Machine-learning estimates, not calculations

Formula & Method & Remark & Work of separation W$_{sep}$ [J/m²] \\
\hline
P63/mmc PtSb(10-10) on Pm-3m HfIr3(100) & estimated r2SCAN+rVV10 & - & 3 \\
Ag(111) on a KI(100) substrate & estimated r2SCAN+rVV10 & this method failed a lab check: work of separation & 0.38 \\
TiN(001) on PdSi(111) (MnP structure) & estimated r2SCAN+rVV10 & this method has passed no lab check, and failed one on pairs that react & 1.59 \\
TaC(100) on a Ti$_2$AlN(10$\bar{1}$0) substrate & estimated r2SCAN+rVV10 & - & 1.64 \\
Nb$_5$Se$_4$(100) on a BiGaO$_3$(100) substrate & estimated r2SCAN+rVV10 & this method failed a lab check: work of separation & 0.56 \\
FeNi$_3$(100) on a TaGe$_2$(10$\bar{1}$0) substrate & estimated r2SCAN+rVV10 & - & 3.92 \\
PrB$_6$(111) on a NdB$_6$(111) substrate & estimated r2SCAN+rVV10 & - & 2.8 \\
IrO$_2$(100) on a TmIn$_3$(100) substrate & estimated r2SCAN+rVV10 & - & 3.87 \\